Properties predicted by machine learning for real and hypothetical materials.

ZnCd4Se5 (I-4, #82) was studied in ML-r2SCAN+rVV10, where its electron band mass equals 0.11 mₑ. Within ML-DFT (r2SCAN), a-MgSiOxNy (Mg:Si = 61:39, O:N = 93:7) (remark: a learned potential made the glass) is found to have a formation energy per atom of -2.8 eV atom⁻¹.